| compound | method | remark | static dielectric constant |
|---|---|---|---|
| amorphous ZnWSiSnOx (Zn:W:Si:Sn = 47:27:21:5) | ML-r2SCAN | a learned potential made the glass | 9.9 |
| amorphous Zn61Sn31Al8 oxide | ML-r2SCAN | a learned potential made the glass | 13.8 |
| amorphous Si-P-Al-O-N (cation ratio Si:P:Al = 76:21:3, N/(N+O) = 0.23) | ML-r2SCAN | a learned potential made the glass | 4.85 |
| amorphous SiBAlOx (Si:B:Al = 61:21:18) | ML-r2SCAN | a learned potential made the glass | 4.11 |
| amorphous Hf86Ag14 oxide | ML-r2SCAN | a learned potential made the glass | 19.6 |
| amorphous SiPOx (Si:P = 66:34) | ML-r2SCAN | a learned potential made the glass | 4.18 |
| amorphous In16Se81Hf3 | ML-r2SCAN | a learned potential made the glass | 14.3 |
| amorphous Si–N–O–H (24 at.% Si, 42 at.% N, 8 at.% O and 26 at.% H, density 2.686 g/cm³) | ML-r2SCAN | a learned potential made the glass | 5.99 |
| amorphous SiLiPOx (Si:Li:P = 67:17:16) | ML-r2SCAN | a learned potential made the glass | 4.54 |
| amorphous SiAlLaBOx (Si:Al:La:B = 50:23:14:13) | ML-r2SCAN | a learned potential made the glass | 7.04 |
| amorphous Zn55Sn45 oxide | ML-r2SCAN | a learned potential made the glass | 14.5 |
| amorphous N77B16Al7 oxynitride with 28% N | ML-r2SCAN | a learned potential made the glass | 6.23 |
| amorphous lanthanum hafnium titanium oxide (Hf/(La+Hf+Ti) = 0.09, Ti/(La+Hf+Ti) = 0.07) | ML-r2SCAN | a learned potential made the glass | 26.0 |
| amorphous SnTiInWOx (Sn:Ti:In:W = 49:33:10:8) | ML-r2SCAN | a learned potential made the glass | 17.6 |
| amorphous ScPNbOx (Sc:P:Nb = 50:26:24) | ML-r2SCAN | a learned potential made the glass | 14.7 |
| amorphous W–As–Sb–Te (39 at.% W, 28 at.% As, 9 at.% Sb and 24 at.% Te) | ML-r2SCAN | a learned potential made the glass | 20.4 |
| amorphous In41Zn41Ga18 oxide | ML-r2SCAN | a learned potential made the glass | 14.2 |
| amorphous lanthanum aluminum oxide (Al/(La+Al) = 0.47) | ML-r2SCAN | a learned potential made the glass | 17.7 |
| amorphous SnSrOx (Sn:Sr = 69:31) | ML-r2SCAN | a learned potential made the glass | 13.7 |
| amorphous Ge67Mo17Ti11Bi5 oxide | ML-r2SCAN | a learned potential made the glass | 7.8 |
| amorphous titanium tellurium oxide (Te/(Ti+Te) = 0.35) | ML-r2SCAN | a learned potential made the glass | 26.2 |
| amorphous Ga–Se–S (25 at.% Ga, 32 at.% Se and 43 at.% S) | ML-r2SCAN | a learned potential made the glass | 10.0 |
| amorphous Zr–Sb–Se (33 at.% Zr, 17 at.% Sb and 50 at.% Se) | ML-r2SCAN | a learned potential made the glass | 24.0 |
| amorphous Sn39Sr23In20Ag18 oxide | ML-r2SCAN | a learned potential made the glass | 15.0 |